Predictions of a model fitted to DFT for materials that may not exist (not simulated directly):

1. N3Th2Y2(11-23) slab (R-3m, rhombohedral): ML-r2SCAN vacuum work function 2.58 eV
2. LiAcHf2N4 (Cmcm): ML-r2SCAN average LTC at 300 K excluding isotope scattering, from r2SCAN Boltzmann transport calculations 4.8 W/mK
3. SnMoO3 (R3c): ML-r2SCAN plasma frequency ωp 2.17 eV
4. bilayer Sr2FeO3Br: ML-r²SCAN+rVV10 (remark: this method failed a lab check) separation energy per unit area 0.324 J/m^2
5. RbPaSeS2 (P4/mmm): ML-r²SCAN+rVV10 ΔEf -1.73 eV/atom
6. melt-quenched amorphous Ge0.41Sb0.09Te0.5: ML-r²SCAN+rVV10 (remark: a learned potential made the glass) ρ 5.60 g/cm3
7. Al0.6875Ga0.3125As0.5625Sb0.4375/In0.4375Al0.5625As on InP(001): ML-HSE06+SOC (remark: this method failed a lab check) valence-band offset (Al0.6875Ga0.3125As0.5625Sb0.4375 minus In0.4375Al0.5625As) 0.37 eV
8. weberite-type O7TaY3 (C2221, orthorhombic), Fe_{Ta} center: ML-r²SCAN with HSE06 band edges (remark: further charges may be stable) transition level ε(0/-1) measured from the VBM 1.46 eV
9. In0.9375Ga0.0625As/In0.1875Al0.8125As0.75Sb0.25 interface, coherently strained to (110)-oriented GaSb: ML-HSE06+SOC (remark: this method failed a lab check) valence-band offset (In0.9375Ga0.0625As minus In0.1875Al0.8125As0.75Sb0.25) 0.00 eV
10. AgMgTe4V (Pnma, orthorhombic), Ag and Mg on each other's sites, charge: 0: ML-r2SCAN total energy change on exchanging the positions of two nearby atoms 0.26 eV
11. dysprosium orthotantalate (DyTaO4) (P2/c, monoclinic), 300 K: ML-r2SCAN lattice thermal conductivity κ_pure of isotopically pure material 7.1 W/mK
12. P3O7F (Cmmm), (010) surface, from the bulk band edges: ML-r2SCAN IP 9.14 eV
13. Cr2Cs3KO8 (P-3m1, trigonal): ML-r²SCAN and HSE06 electronic dielectric constant 2.73
14. amorphous Sb29Ga21Te39Se11: ML-r²SCAN+rVV10 (remark: a learned potential made the glass) E-modulus 26.7 GPa
15. Mg2FeGa3 (Pc), (10-1) surface: ML-r2SCAN surface energy per unit area 0.96 J/m^2
16. Cd3MgS4 (P-43m, cubic), Al_{Mg} center, at the allowed chemical potentials that minimize its formation energy: ML-r²SCAN+rVV10 with HSE06 band edges (remark: further charges may be stable) defect formation energy at mid-gap -0.79 eV